Machine-learning estimates, not calculations

crystal & space group & case & theory & remark & result \\
\hline
zinc-blende ZnS & - & nearest-neighbour pair of one C atom in place of a host S atom and Ag occupying one Zn site & ML-estimated HSE06 & shallow levels aren't counted & -1/-2 level relative to the VBM 1.82 eV \\
diamond cubic Si & Fd-3m & Zn replacing a Si atom beside a Nb atom occupying a Si site & surrogate HSE06 & shallow levels aren't counted & 0/-1 level, VBM-referenced 0.34 eV \\
monoclinic HfO2 & P21/c & I in place of one O atom paired with Li on the Hf site & surrogate HSE06 & - & binding energy of the complex formed via I_O(+1) + Li_Hf(-3) → I_O–Li_Hf(-2) 2.57 eV \\
β-Ga2O3 & - & Ga_O-O_i complex & surrogate HSE06 & - & binding energy (positive if they attract) (Ga_O(+1) + O_i(0) → Ga_O–O_i(+1)) 3.24 eV \\